Machine-learning estimates, not calculations

[estimated r2SCAN+rVV10] orthorhombic Cu3Ge (100) covered by tetragonal V3S (110): work of separation = 2.78 J/m²
[estimated r2SCAN+rVV10] cubic Pd3Sn (110) covered by W (110) [Im-3m]: work of separation = 4.31 J/m²
[estimated r2SCAN+rVV10] P63/mmc Tc(0001) on Pnma Ru2Si(100): work of separation = 4.86 J/m²
[estimated r2SCAN+rVV10] orthorhombic PtGe2 (010) covered by orthorhombic AuSn4 (010): work of separation = 1.31 J/m²
[estimated r2SCAN+rVV10] cubic Co2MnAl (100) covered by orthorhombic PtSi (100): work of separation = 3.78 J/m²
[estimated r2SCAN+rVV10] orthorhombic TiSi (001) covered by cubic Pt (100): work of separation = 4.88 J/m²
[estimated r2SCAN+rVV10] hexagonal Co (0001) covered by cubic YRh2 (100): work of separation = 3.33 J/m²
[estimated r2SCAN+rVV10] trigonal ThCu2P2 (0001) covered by trigonal TiS2 (0001): work of separation = 0.77 J/m²
[estimated r2SCAN+rVV10] P63mc InN(11-20) on Pnnm FeSe2(101): work of separation = 1.28 J/m²
[estimated r2SCAN+rVV10] orthorhombic Zr3AlN (021) covered by cubic LuIr2 (111): work of separation = 4.92 J/m²
[estimated r2SCAN+rVV10] cubic NdSe (100) covered by tetragonal Ta2Ni (110): work of separation = 2.65 J/m²
[estimated r2SCAN+rVV10] cubic Cu (111) covered by hexagonal YGa2 (10-11): work of separation = 2.61 J/m²
[estimated r2SCAN+rVV10] hexagonal V2GaC (0001) covered by orthorhombic ZrGe (010): work of separation = 4.02 J/m²
[estimated r2SCAN+rVV10] cubic V3Ge (111) covered by rhombohedral Pt3Te4 (0001): work of separation = 2.6 J/m²
[estimated r2SCAN+rVV10] cubic ThP (100) covered by hexagonal La10Si8O3 (10-10): work of separation = 1.43 J/m²
[estimated r2SCAN+rVV10] R-3m MoB2(10-14) on Pm-3m PrB6(111): work of separation = 2.31 J/m²
[estimated r2SCAN+rVV10] orthorhombic Cu3Sn (021) covered by cubic DyH2 (111): work of separation = 1.75 J/m²
[estimated r2SCAN+rVV10] cubic V3Sn (100) covered by cubic TbZn (100): work of separation = 3.46 J/m²
[estimated r2SCAN+rVV10] monoclinic La2Si2O7 (001) covered by hexagonal LaCu2 (10-11) (remark: this method failed a lab check: work of separation): work of separation = 1.12 J/m²
[estimated r2SCAN+rVV10] cubic VTc (110) covered by cubic MgAg (100): work of separation = 2.66 J/m²
[estimated r2SCAN+rVV10] hexagonal Ti (10-11) covered by cubic Li (100): work of separation = 1.76 J/m²
[estimated r2SCAN+rVV10] rhombohedral InSe (0001) covered by rhombohedral Al4C3 (0001): work of separation = 0.29 J/m²
[estimated r2SCAN+rVV10] orthorhombic ScSi (010) covered by monoclinic NbAs2 (001): work of separation = 2.3 J/m²
[estimated r2SCAN+rVV10] Pd (111) deposited on Na2O (110) (remark: this method failed a lab check: a work of adhesion's change between two substrates): work of separation = 1.24 J/m²
[estimated r2SCAN+rVV10] rhombohedral RbTmS2 (10-14) covered by tetragonal CdZnTe2 (112) [zincblende (110)]: work of separation = 0.43 J/m²
[estimated r2SCAN+rVV10] tetragonal LiOH (001) covered by rhombohedral AlF3 (01-12): work of separation = 0.17 J/m²
[estimated r2SCAN+rVV10] cubic CaO (100) covered by orthorhombic Cu2MgSiSe4 (110): work of separation = 0.59 J/m²
[estimated r2SCAN+rVV10] cubic HfN (100) covered by cubic LuMg (100): work of separation = 2.4 J/m²
[estimated r2SCAN+rVV10] hexagonal NbSi2 (0001) covered by hexagonal Co (0001): work of separation = 4.27 J/m²
[estimated r2SCAN+rVV10] Pd (111) deposited on Sc-terminated ScB2 (11−21) (remark: this method has passed no lab check, and failed one on pairs that react): work of separation = 3.53 J/m²
[estimated r2SCAN+rVV10] Im-3m Nb(110) on P42/mnm RuO2(100): work of separation = 5.04 J/m²
[estimated r2SCAN+rVV10] Fm-3m Au(111) on P-3m1 CaMg2As2(0001) (remark: this method failed a lab check: work of separation): work of separation = 1.42 J/m²